Estimated by a model fitted to DFT

Q: What does estimated r²SCAN+rVV10 give for B2 PrCd(110)/hexagonal TaB$_{2}$(10$\bar{1}$1)?
A: The ideal work of separation is 2.4 J/m².

Task: estimate the estimated r²SCAN+rVV10 result for P-6m2 WC(10-10) on I-43m Li3NbO4(100) (remark: this method failed a lab check: work of separation).
Answer: ideal work of separation 0.9 J/m²

Task: estimate the estimated r²SCAN+rVV10 result for tetragonal GeO$_{2}$(100)/cubic ZnSe(100).
Answer: ideal work of separation 0.4 J/m²

Task: estimate the estimated r²SCAN+rVV10 result for Pm-3m BaSnO3(100) on Pm-3m RbGeI3(100).
Answer: ideal work of separation 0.8 J/m²

Task: estimate the estimated r²SCAN+rVV10 result for tetragonal NbPd$_{3}$(112)/tetragonal TaO$_{2}$(100).
Answer: ideal work of separation 2.1 J/m²

Q: What does estimated r²SCAN+rVV10 give for cubic TiRu(110)/α-BaCu$_{2}$Se$_{2}$(001) (remark: this method failed a lab check: work of separation)?
A: The ideal work of separation is 2.8 J/m².

Q: What does estimated r²SCAN+rVV10 give for body-centered cubic Ta(110)/cubic La$_{2}$O$_{3}$(110) (remark: this method failed a lab check: work of separation)?
A: The ideal work of separation is 1.4 J/m².

Task: estimate the estimated r²SCAN+rVV10 result for Fd-3m PrMg2(100) on I4/mmm In(101).
Answer: ideal work of separation 1.9 J/m²

Q: What does estimated r²SCAN+rVV10 give for hexagonal CaAgP(10$\bar{1}$0)/cubic Mg$_{2}$Sn(111)?
A: The ideal work of separation is 1.3 J/m².

Task: estimate the estimated r²SCAN+rVV10 result for the interface between Tl(0001) and RuSi(110) (caesium chloride type) (remark: this method has passed no lab check, and failed one on pairs that react).
Answer: ideal work of separation 1.4 J/m²

Q: What does estimated r²SCAN+rVV10 give for Pm-3m ScAl3(111) on Fm-3m Na2O(111) (remark: this method failed a lab check: work of separation)?
A: The ideal work of separation is 0.5 J/m².

Task: estimate the estimated r²SCAN+rVV10 result for tetragonal Nb$_{5}$Si$_{3}$(101)/CuAu-type NbIr(101).
Answer: ideal work of separation 4.6 J/m²